* GaMgRhZr in F-43m: ML-r²SCAN reflectivity for light of wavelength 633 nm 46 %
* Mn$_{2}$P in P4/nmm: ML-r²SCAN reflectivity for light of wavelength 633 nm 52 %
* ErCu2SiGe in P4/nmm: ML-r²SCAN reflectivity for light of wavelength 633 nm 49 %
* Sc3Pd3Ga2 in Cmcm: ML-r²SCAN reflectivity for light of wavelength 633 nm 58 %
* Cu3Au12Al in P4/mmm: ML-r²SCAN reflectivity for light of wavelength 633 nm 78 %
* Al$_{2}$MgPt in Cmcm: ML-r²SCAN reflectivity for light of wavelength 633 nm 66 %
* YZr3Sc2Co6 in R3m: ML-r²SCAN reflectivity for light of wavelength 633 nm 52 %
* Ca2Rh3AgSi4 in P-4m2: ML-r²SCAN reflectivity for light of wavelength 633 nm 69 %
* Ca$_{2}$IrNSn in P2$_{1}$/m: ML-r2SCAN+rVV10 reflectivity for light of wavelength 633 nm 46 %
* Al$_{3}$Co$_{6}$La$_{2}$PTe$_{2}$ in Fddd: ML-r2SCAN+rVV10 reflectivity for light of wavelength 633 nm 47 %
* Ca$_{3}$Rh$_{9}$Sn$_{2}$ in Immm: ML-r²SCAN reflectivity for light of wavelength 633 nm 65 %
* Sc2SiSe in I41/amd: ML-r²SCAN reflectivity for light of wavelength 633 nm 43 %
* CaLa$_{3}$Sb$_{4}$ in Pm-3m: ML-r2SCAN+rVV10 reflectivity for light of wavelength 633 nm 28 %
* AgAl$_{2}$Cr in P4/mmm: ML-r²SCAN reflectivity for light of wavelength 633 nm 53 %
* Al$_{3}$CoNb$_{2}$ in P6$_{3}$/mmc: ML-r²SCAN reflectivity for light of wavelength 633 nm 53 %
* CCuNb$_{4}$ in F-43m: ML-r²SCAN reflectivity for light of wavelength 633 nm 60 %
* AuPtRh$_{6}$ in Pm-3m: ML-r²SCAN reflectivity for light of wavelength 633 nm 81 %
* AuBa$_{4}$Si$_{3}$ in Pmm2: ML-r²SCAN reflectivity for light of wavelength 633 nm 39 %
* AgCeGa$_{2}$Ge in Imm2: ML-r²SCAN reflectivity for light of wavelength 633 nm 55 %
* Hf$_{3}$Ir$_{4}$Pd$_{4}$Ta in P-62m: ML-r²SCAN reflectivity for light of wavelength 633 nm 51 %
* Ca$_{2}$Ga$_{4}$NiRh in P2/m: ML-r²SCAN reflectivity for light of wavelength 633 nm 58 %
* Ca2Pt2InGa in Ibam: ML-r²SCAN reflectivity for light of wavelength 633 nm 63 %
* Cu$_{2}$PtSe$_{4}$ in Fd-3m: ML-r²SCAN reflectivity for light of wavelength 633 nm 52 %
* Al$_{2}$Au$_{8}$In$_{6}$SrZn in Pmmm: ML-r²SCAN reflectivity for light of wavelength 633 nm 75 %
* Ge$_{2}$Mg$_{2}$Pt in P4/mbm: ML-r²SCAN reflectivity for light of wavelength 633 nm 49 %
* IrPt$_{2}$Se$_{6}$ in Cmmm: ML-r2SCAN+rVV10 reflectivity for light of wavelength 633 nm 43 %
* GePd$_{5}$Y in C2/m: ML-r²SCAN reflectivity for light of wavelength 633 nm 56 %
* CoSnZr in P-62m: ML-r²SCAN reflectivity for light of wavelength 633 nm 54 %
* Al$_{2}$NbPt$_{4}$Y in P-6m2: ML-r²SCAN reflectivity for light of wavelength 633 nm 45 %
* Au$_{2}$Cu$_{3}$In$_{2}$ in C2/m: ML-r²SCAN reflectivity for light of wavelength 633 nm 75 %
* HfMg$_{2}$Pd$_{8}$ in P-6: ML-r²SCAN reflectivity for light of wavelength 633 nm 56 %
* Ca$_{3}$Ir$_{4}$MgSc$_{3}$Sn$_{4}$ in C2/m: ML-r²SCAN reflectivity for light of wavelength 633 nm 47 %